Task: estimate the ML-r2SCAN+rVV10 result for an Al(111)/MoB<sub>2</sub>(10−14) (rhombohedral MoB<sub>2</sub> type) stack.
Answer: separation between the metal and substrate slabs 1.87 angstrom

Q: What does ML-r2SCAN+rVV10 give for K(110) on NaCl(001) (rock salt structure)?
A: The separation between the metal and substrate slabs is 3.42 angstrom.

Task: estimate the ML-r2SCAN+rVV10 result for a Tl(0001)/BaF<sub>2</sub>(110) (fluorite type) stack.
Answer: separation between the metal and substrate slabs 3.08 angstrom

Q: What does ML-r2SCAN+rVV10 give for a V(110)/MgF<sub>2</sub>(110) (rutile type) stack?
A: The separation between the metal and substrate slabs is 1.96 angstrom.

Task: estimate the ML-r2SCAN+rVV10 result for a CuPd(110)/InTaO<sub>4</sub>(010) (wolframite type) stack.
Answer: separation between the metal and substrate slabs 1.96 angstrom

Task: estimate the ML-r2SCAN+rVV10 result for Be(0001) on KBr(110) (rock salt structure).
Answer: separation between the metal and substrate slabs 3.15 angstrom

Q: What does ML-r2SCAN+rVV10 give for a Mg(0001)/Ga<sub>2</sub>O<sub>3</sub>(100) (β-gallia structure) stack?
A: The separation between the metal and substrate slabs is 1.90 angstrom.

Q: What does ML-r2SCAN+rVV10 give for Os(0001) on WO3(−101) (monoclinic tungsten trioxide structure)?
A: The separation between the metal and substrate slabs is 1.90 angstrom.